Formula, Space group, Functional, Bulk modulus [GPa]
Sr2PdSnO6, P21/c, ML-DFT-r2SCAN, 162
Hf2CrSi2, P4/mbm, ML-DFT-r2SCAN, 143
rhombohedral Ba3Si2C12, R-3m, ML-DFT-r2SCAN, 104
tetragonal Pd3Mn10, I-42m, ML-DFT-r2SCAN, 97
rhombohedral Y4AgBiS8, R3m, ML-r²SCAN+rVV10, 64
monoclinic SrAl2ZrO6, C2/c, ML-DFT-r2SCAN, 113
trigonal K3Sn8O8C4, P-3m1, ML-DFT-r2SCAN, 36
hexagonal PbAs, P63/mmc, ML-DFT-r2SCAN, 46
Na3O(OH), Pnma, ML-DFT-r2SCAN, 39
tetragonal Ta5V10Sb12, I4/m, ML-r²SCAN+rVV10, 93
orthorhombic Ti3Nb3Ge4, Amm2, ML-DFT-r2SCAN, 166
hexagonal Ti2Cr3Si4, P63/mmc, ML-DFT-r2SCAN, 164
Cu6RuO8, Immm, ML-DFT-r2SCAN, 142
tetragonal V4AuZnN2, P4/mbm, ML-DFT-r2SCAN, 184
Be2Ge, Fm-3m, ML-DFT-r2SCAN, 93
monoclinic Cl2Tl3Se, C2/m, ML-r²SCAN+rVV10, 24
Cu3Al3SiSe8, P-1, ML-DFT-r2SCAN, 50
rhombohedral Ca6Mg(GeO3)7, R-3, ML-DFT-r2SCAN, 142
monoclinic SrHg6Sn4, C2/m, ML-DFT-r2SCAN, 39
C17H15NNiO5S, P-1, ML-r²SCAN+rVV10, 17
Mn3AuP, Pm-3m, ML-DFT-r2SCAN, 100
orthorhombic Sc9Mn3Zn2Ag6, Pmn21, ML-DFT-r2SCAN, 78
NaCaSn3ZnAs4, R3m, ML-r²SCAN+rVV10, 45
trigonal Ca4Ta15Cu4Ni15, P-3m1, ML-DFT-r2SCAN, 119
Ra4In4BrCl3O8, P21, ML-DFT-r2SCAN, 60
monoclinic MnCu5HgAs3O13, P21/m, ML-r²SCAN+U, 88
monoclinic Li3PaSn2Se6, C2/m, ML-DFT-r2SCAN, 38
rhombohedral Mg4B6O12S, R3, ML-DFT-r2SCAN, 165
rhombohedral Sc3CoNi8, R3m, ML-r²SCAN+D4, 167
Ta5Sn4, P63/mcm, ML-DFT-r2SCAN, 154
monoclinic MgHf4C3N2, C2/m, ML-DFT-r2SCAN, 228
orthorhombic Zr4Re2NiN4, Cmcm, ML-DFT-r2SCAN, 268